Calculated results with some random noise added

approximate HSE06 gives Sn at a site normally held by Ga as a nearest neighbour of a single O interstitial in crystalline InGaZnO4, with Ga and Zn ordered in rows (remark: Sn_Ga–O_i(+1) is lower with its parts further apart) a reaction energy gain for Sn_Ga(+1) + O_i(0) → Sn_Ga–O_i(+1) of 0 eV. approximate HSE06 predicts that a single Ge atom replacing Ga and Ti occupying one Ga site side by side in monoclinic Ga2O3 has a stabilization energy of the pair in Ge_Ga(+1) + Ti_Ga(0) → Ge_Ga–Ti_Ga(+1) of 0.04 eV. approximate HSE06 predicts that substitutional N on the O site and substitutional F on the O site on neighbouring sites in monoclinic HfO2 [P21/c] has a ε(+5/+3) − E_V of 0.98 eV. approximate HSE06 gives the C vacancy as a nearest neighbour of the Sc_Si substitutional defect in 4H-SiC [P63mc] a E(+1/0) − E_VBM of 1.28 eV. approximate HSE06 gives the Si vacancy in sinoite (Si2N2O) (remark: a lower state of v_Si(+1) may be missing; v_Si can rearrange into a lower defect) a transition level for +1/0 relative to the VBM of 0.98 eV. approximate HSE06 gives the 1NN complex of substitutional La on the Al site with the C-on-Al substitution in alpha-Al2O3 [R-3c] (remark: C_Al–La_Al(-3) has rearranged away from the named sites; C_Al–La_Al(-4) has rearranged away from the named sites; the host may rearrange around C_Al–La_Al(-4); C_Al–La_Al(-4) may not be converged) a thermodynamic charge transition level (-3/-4) from the valence band of 6.5 eV. approximate HSE06 predicts that a nearest-neighbor pair of substitutional sulfur on the oxygen sublattice and gallium at a silicon site in α-quartz SiO2 has a thermodynamic charge transition level (+1/0) from the valence band of 2.09 eV. approximate HSE06 gives the nearest-neighbour pair of the C_N substitutional defect and substitutional In on the Ga site in wurtzite GaN [P63mc] a binding energy (positive if they attract) (Fermi level at the conduction band's bottom) of 0.22 eV. approximate HSE06 predicts that the Si_B-V_B complex in h-BN [P63/mmc] (remark: Si_B–v_B(-3) may not be converged; Si_B–v_B(-4) may not be converged; at or just beyond a band edge in HSE06) has a transition level above valence band (-3/-4) of 5.54 eV. approximate HSE06 predicts that Zn_int in charge state +2 in In2O3 (bixbyite) has a migration barrier (in all three dimensions) of 0.91 eV.